Surrogate-model predictions for materials that may not exist:

When I8H6Cl4CuN4 [P2_1/c, monoclinic] is calculated with ML-r2SCAN+rVV10, the distance to the next conduction band of its spin is 0.01 eV. When V2Si4O11 [P-1, triclinic] is calculated with ML-r2SCAN+U, the distance to the next conduction band of its spin is 0.03 eV. When GdCeCs2Se4 [P-3m1, trigonal] is calculated with ML-r2SCAN+rVV10, the distance to the next conduction band of its spin is 0.02 eV. When LiSr2Co2N3 [C2/c] is calculated with ML-r²SCAN, the distance to the next conduction band of its spin is 0.08 eV.